Rough figures, taken from calculations and perturbed at random

[approximate HSE06] monoclinic HfO2 (space group P21/c), complex of a Sn_Hf substitution and interstitial fluorine (remark: Sn_Hf–F_i can rearrange into a lower defect; F_i can rearrange into a lower defect): defect-pair binding energy for Sn_Hf(-2) + F_i(-1) → Sn_Hf–F_i(-3) = 0.06 eV
[approximate HSE06] monoclinic ZrO2 (space group P21/c), Ca replacing a Zr atom paired with Ga at a Zr site (remark: the host may rearrange around Ca_Zr–Ga_Zr(-1)): transition level above valence band (-1/-3) = 1.75 eV
[approximate HSE06] wurtzite AlN, S_N substitutional defect as a nearest neighbour of the Si_Al substitutional defect: binding energy (positive if they attract) (S_N(0) + Si_Al(+1) + e⁻ → S_N–Si_Al(0)) = 1.81 eV
[approximate HSE06] 4H-SiC, B-on-C substitution and interstitial F side by side (remark: B_C–F_i(+4) may not be converged): thermodynamic charge transition level (+4/+2) from the valence band = 0.23 eV
[approximate HSE06] wurtzite GaN, complex of Ge at a Ga site and substitutional Mn on the Ga sublattice: energy gain upon Ge_Ga(+1) + Mn_Ga(+1) → Ge_Ga–Mn_Ga(+2) = -0.49 eV